| Crystal | Symmetry | System | Method | Remark | Result |
|---|---|---|---|---|---|
| Cs2Mg3NiHg2Te7 | C2/c | (11-4) surface, from the bulk band edges | ML-r2SCAN+rVV10 | - | E_vac − E_VBM 4.71 eV |
| ordered Mg₀.₅Zn₁.₅PtO₄ | Cmmm | - | ML-r2SCAN | - | high-frequency relative permittivity 5.47 |
| K₂GeSe₃(011) surface | P2₁/c | - | ML-r2SCAN | - | γ_surf 0.17 J m⁻² |
| Sb₃CoTe₈ | R3̄ | - | ML-r2SCAN | - | incompressibility 28.0 GPa |
| Ag₂CdSiSeS₃(010) surface | Cm | - | ML-r2SCAN | - | adsorption energy E_ads of H at the r2SCAN level 0.88 eV |
| Zr₃Ru/a-HfO₂ | - | - | ML-r2SCAN | a learned potential made the glass | work per unit area to separate the interface without relaxation 3.46 J m⁻² |
| Nb2ThB3 | Fmmm | - | ML-r2SCAN | - | plasma frequency 3.81 eV |
| Ti₃Ni₂Pt | P2/m | neutral missing Ti atom, Ti-rich conditions | ML-r2SCAN | - | E_form 2.04 eV |